# Output of a DFT surrogate (not calculations)

FeGe$_8$As$_7$IrPt$_7$ (space group P1)
functional: ML-r2SCAN
total magnetic moment per atom: 0.001 μB/atom

Mg$_7$FeZr$_4$O$_{16}$ (space group P$\bar{1}$), T = 300 K
functional: ML-r²SCAN+U
median MFP of heat-carrying phonons: 53 nm